the a-In0.8Lu0.2Te1.5/indium phosphide interface was studied in ML-r2SCAN with hybrid band edges, after melting in r2SCAN (remark: this method failed a lab check), where its electron barrier equals 1.3 eV.

the a-Bi0.8Nb0.2O1.7/4H-SiC interface was studied in ML-r2SCAN with hybrid band edges (remark: a learned potential made the glass; this method failed a lab check), where its electron barrier equals -0.6 eV.

the a-Al0.5Si0.5O0.7N0.7/molybdenum disulfide monolayer interface was studied in ML-r2SCAN with hybrid band edges (remark: a learned potential made the glass; this method failed a lab check), where its electron barrier equals 2.1 eV.

Within ML-r2SCAN with hybrid band edges, the a-In2Si2O7/molybdenum disulfide monolayer interface (remark: a learned potential made the glass; this method failed a lab check) is found to have an electron barrier of 0.3 eV.

amorphous Hf0.9Sr0.1O1.9 on GaN was studied in ML-r2SCAN with hybrid band edges (remark: a learned potential made the glass; this method failed a lab check), where its electron barrier equals 2.0 eV.

the a-Zr0.5Ni0.5O1.29N0.14/4H-SiC interface was studied in ML-r2SCAN with hybrid band edges (remark: a learned potential made the glass; this method failed a lab check), where its electron barrier equals 0.2 eV.

the a-Ba0.5Hf0.5O0.91N0.39/molybdenum diselenide monolayer interface was studied in ML-r2SCAN with hybrid band edges (remark: a learned potential made the glass; this method failed a lab check), where its electron barrier equals 2.4 eV.

Within ML-r2SCAN with hybrid band edges, the a-Y0.8Ta0.2O1.24N0.31/Si3Ge interface (remark: a learned potential made the glass; this method failed a lab check) is found to have an electron barrier of 1.5 eV.

Within ML-r2SCAN with hybrid band edges, the a-Pr2O3/indium phosphide interface (remark: a learned potential made the glass; this method failed a lab check; 4f levels left out) is found to have an electron barrier of 2.2 eV.

Within ML-r2SCAN with hybrid band edges, amorphous Lu1O0.91N0.39 on GaN (remark: a learned potential made the glass; this method failed a lab check) is found to have an electron barrier of 0.8 eV.

Within ML-r2SCAN with hybrid band edges, amorphous Zr0.8Dy0.2O1.9 on Si (remark: a learned potential made the glass; this method failed a lab check; 4f levels left out) is found to have an electron barrier of 1.2 eV.

the a-Y0.8Al0.2O1.2/gallium nitride interface was studied in ML-r2SCAN with hybrid band edges (remark: a learned potential made the glass; this method failed a lab check), where its electron barrier equals 1.4 eV.